ML estimates for materials that may not exist (not first-principles results):

Cd(0001) deposited on YF3(111); ML-r²SCAN+rVV10 with HSE06 band edges; ΦBn: 3.86 eV
BiLa3O7 (012) surface (P-1); ML-r²SCAN; E_surf: 0.80 J/m²